Values estimated by a neural network for possibly hypothetical materials (not first-principles results).

* bilayer of FePS₃: ML-r²SCAN+rVV10 (remark: this method failed a lab check) work of adhesion 0.269 J m-2
* bilayer of Ni₂SbSe₂: ML-r²SCAN+rVV10 (remark: this method failed a lab check) work of adhesion 0.492 J m-2